Estimates, from a fitted model

For each compound: ML-estimated average volume per atom [Å³]; ML-estimated melting temperature [kelvin]; ML-estimated CTE [ppm/°C]
Ta₂Cd₂As₃: 20.0 1379 10.5
TmCo2Ga: 15.32 1491 11.9
Ba₉Br₂Cu₇O₁₅: 18.15 1568 14.5
Cu₅S₆B₆: 13.33 1225 9.3
La₅Ga₂Cl₉: 28.8 1111 18.1
BaMoP₂SO₅: 16.19 1297 12.3
YbP₂H₄CO₇: 10.90 929 13.8
Sb₂S: 26.7 832 16.1
Li₂Zn₂Se₃O₁₂: 12.39 872 15.5
Ag₂H₁₂C₃Br₂N₆O₃: 11.45 480 28.2
NaC₄O₆As₃Ag₆ (P2₁/c, No. 14): 16.10 822 20.7
K₅TbP₂ (P6₃/mmc, No. 194): 35.5 1036 35.2
LiAlPO₄F: 9.69 1418 10.9
Cr₂B₂Ir: 9.82 1968 8.8
Ni5B6: 7.96 1547 10.1
Y₂PbF₈: 13.47 1312 16.9